Values estimated by a neural network for real and hypothetical materials (not calculations):

Calculations on MgV4N5O5 (space group P-1) with ML-r2SCAN+U and HSE06 yield a phonon contribution to the static permittivity of 9.8. Calculations on germanium selenide (GeSe) (space group No. 36) with ML-r2SCAN and r2SCAN+rVV10 yield a phonon contribution to the static permittivity of 6.1. Calculations on KAuF4 (space group C2/c) with ML-r2SCAN yield a phonon contribution to the static permittivity of 2.24. With ML-r2SCAN, we obtain for CsLaS2 (space group No. 4) a phonon contribution to the static permittivity of 7.3.